Estimates, from a fitted model

For each compound: ML-estimated band gap [electron-volts]; ML-estimated thermal conductivity [W m⁻¹ K⁻¹]; ML-estimated Debye temperature Θ_D [K]; ML-estimated modulus of compression [GPa]
Ho4ClBr0.06I2.94O4 4.69 2.64 212 42.0
LiAl0.08Sc0.92O2 6.29 5.8 700 123
Sr2Sc2Fe4O11 1.75 4.29 497 144
Cu7Se2I6S8 1.72 1.27 202 35.0
Cs0.08Li0.92EuH3 1.55 4.48 407 38.3
RbLi3S2 4.19 2.98 372 30.9
Ba0.88Ge0.12S 2.99 1.09 239 45.8
Ag2ZnSi0.75Sn0.25Se4 1.97 0.397 201 53
Cd12Si17(B4O29)2 5.35 2.95 527 125
Fe2LaAs2.88S12O0.12 1.47 1.83 264 31.7
Cd2SnSiP4 1.85 5.01 323 77
Y3Si2Br5O6 [C2/m] 5.65 2.44 254 39.8
CoCuSe2 0.29 5.5 251 78
Tl2Sn(SiSe3)2 1.77 0.486 153 22.4
Ti0.25Si0.75O2 4.67 4.85 572 65
Rb3Sc(OLi)6 4.79 1.77 408 52